| Crystal | Symmetry | Method | Estimated electronic band gap [eV] |
|---|---|---|---|
| tetragonal Zr4Te3Se2S | I-4m2, tetragonal | ML-HSE06 | 0.0 |
| triclinic Sn2As2O7 | P-1, triclinic | ML-HSE06 | 3.7 |
| monoclinic CoNiKF6 | P2_1/m, monoclinic | ML-HSE06 | 3.2 |
| GaLaBr6 | C2 | ML-HSE06 | 3.9 |
| monoclinic Os3SnSrCs9O21 | C2/m, monoclinic | ML-HSE06 | 1.1 |
| tetragonal UMg4ON4 | I4/m, tetragonal | ML-DD-RSH-CAM | 3.2 |
| monoclinic Y6Ge2TeS3 | C2/m, monoclinic | ML-HSE06 | 0.0 |
| orthorhombic AuK5Br4 | Pmma, orthorhombic | ML-HSE06 | 3.3 |
| triclinic NaKGe2O3 | P1, triclinic | ML-DD-r2SCANH with spin-orbit coupling | 3.2 |
| rhombohedral BiCO3 | R3m, rhombohedral | ML-HSE06 | 3.2 |
| rhombohedral In3V2YO11 | R32, rhombohedral | ML-HSE06 | 4.5 |
| Li8HfO6 | P2221 | ML-HSE06 | 6.5 |
| monoclinic BeRbCsI4 | P2_1/m, monoclinic | ML-HSE06 | 4.8 |
| triclinic CdScMgSeS3 | P-1, triclinic | ML-HSE06 | 1.6 |
| cubic SnNiFeHf | F-43m, cubic | ML-HSE06 | 0.0 |
| orthorhombic SnMg6Se8 | Pmm2, orthorhombic | ML-HSE06 | 1.6 |
| trigonal TiScN | P-3m1, trigonal | ML-HSE06 | 0.0 |
| triclinic Ni12H18Cd3N12O2S4 | P-1, triclinic | ML-HSE06 | 2.2 |
| orthorhombic WSr2O4S | Pbcm, orthorhombic | ML-DD-r2SCANH with spin-orbit coupling | 3.7 |
| monoclinic BiAsN | Cm, monoclinic | ML-DD-r2SCANH with spin-orbit coupling | 0.8 |
| Cs2AmBr6 | I4/mmm | ML-HSE06 | 1.0 |
| hexagonal GaLa7Gd8O24 | P6_3/m, hexagonal | ML-HSE06 | 5.1 |
| orthorhombic NbAgCs2Se4 | Fddd, orthorhombic | an ML model of an optimally tuned hybrid with spin-orbit coupling | 3.5 |
| orthorhombic ZrMgBa2Se5 | Cmc2_1, orthorhombic | ML-HSE06 | 1.5 |
| triclinic Cr2Ni5O8 | P-1, triclinic | ML-HSE06 | 4.1 |
| monoclinic MnKCsS3 | C2, monoclinic | ML-HSE06 | 0.8 |
| monoclinic HfSc2BeCa2O8 | P2_1/c, monoclinic | ML-HSE06 | 5.4 |
| AgRbTeSe3 | P21/m | ML-HSE06 | 1.1 |
| monoclinic BaCsP2I2F13 | Cc, monoclinic | ML-HSE06 | 3.4 |
| monoclinic Ag9Nb3TiThO16 | C2/m, monoclinic | ML-evGW0 | 2.6 |
| (PH4)2PdBr6 | R3m | ML-HSE06 | 1.5 |
| monoclinic InNiHgP2Pt | P2_1, monoclinic | ML-DD-RSH-CAM with spin-orbit coupling | 0.3 |